# Surrogate-model predictions for possibly hypothetical materials

When a native silicon interstitial (Si$_{\mathrm{i}}$) in GeSi$_{4}$C$_{5}$ (P6$_{3}$mc, #186) is calculated with ML-r²SCAN with HSE06 band edges (remark: further charges may be stable), the trap level E$_{t}$ − E$_{v}$ (0/+) is 2.35 eV.

When a chlorine atom occupying a selenium lattice site (Cl$_{\mathrm{Se}}$) in BaLi$_{2}$SiSe$_{4}$ (P3$_{1}$21, #152) is calculated with an ML model of the study of a defect (r²SCAN, against HSE06's band edges) (remark: further charges may be stable), the formation energy of the defect with the Fermi level at mid-gap, under growth conditions that favour it is 1.12 eV.

We ran ML-r²SCAN on Ac$_{4}$AsS$_{3}$ (R-3m, #166) and found that its intraband plasma frequency is 4.31 eV.

We ran ML-r²SCAN on ZrGe on β-Ga2O3(001) and found that its areal energy density of the interface is -1.86 J/m2.

When La$_{3}$Se$_{4}$/silicon(001) is calculated with ML-r²SCAN, the areal energy density of the interface is 0.99 J/m2.

We ran ML-r²SCAN with HSE06 band edges on a potassium-on-iron antisite (K$_{\mathrm{Fe}}$) in K$_{2}$FeBO$_{4}$ (P-3m1, #164) (remark: further charges may be stable) and found that its trap level E$_{t}$ − E$_{v}$ (-/0) is 1.35 eV.

We ran ML-r²SCAN+rVV10 with HSE06 band edges on Pm-3m PrMg(110) on R-3m Ba3P2O8(0001) (remark: this method failed a lab check; 4f levels left out) and found that its electron Schottky barrier is 1.96 eV.

We ran ML-r²SCAN+U on Mn$_{25}$O$_{32}$ (P1, #1) and found that its effective mass (holes) is 9.4 m_0.

We ran ML-r²SCAN+rVV10 with HSE06 band edges on a promethium atom occupying a barium lattice site (Pm$_{\mathrm{Ba}}$) in BaMg$_{2}$P$_{2}$ (P-3m1, #164) (growth conditions giving the lowest defect formation energy) (remark: further charges may be stable) and found that its defect formation energy at mid-gap is -0.16 eV.

When C$_{16}$H$_{14}$Br$_{4}$O$_{5}$ (P-1, #2) is calculated with ML-r²SCAN+rVV10, the formation energy from the elements is -0.23 eV/atom.

We ran an ML model of a dielectric-dependent hybrid+SOC on Bi$_{0.5}$Y$_{0.5}$ScO$_{3}$/BaGe$_{0.75}$Ti$_{0.25}$O$_{3}$ on a (001) YInO$_{3}$ substrate (remark: this method failed a lab check) and found that its E$_{c}$(BaTi$_{0.25}$Ge$_{0.75}$O$_{3}$) - E$_{c}$(Y$_{0.5}$Bi$_{0.5}$ScO$_{3}$) is -1.96 eV.

We ran ML-r²SCAN on amorphous Ge45Si27Se28 (remark: a learned potential made the glass) and found that its static relative permittivity is 16.2.

When a solid solution of zirconium in molybdenum at a temperature of 450 K is calculated with ML-r²SCAN, the grain boundary segregation free energy is -0.66 eV.

We ran ML-r²SCAN on InGa$_{3}$As$_{4}$Rh$_{4}$O$_{18}$ (P1, #1) and found that its average electron effective mass is 1.46 m_0.

We ran ML-r²SCAN on the (210) face of NaBeB$_{3}$O$_{6}$ (Pna2$_{1}$, #33) and found that its E$_{surf}$ is 0.79 J/m2.

When BaSi2-type SrGe$_{2}$ (temperature: 300) is calculated with ML-r²SCAN+rVV10, the directionally averaged lattice thermal conductivity κ$_{l}$ at room temperature for a monoisotopic composition (Peierls–Boltzmann equation, r2SCAN) is 1.25 W/(m·K).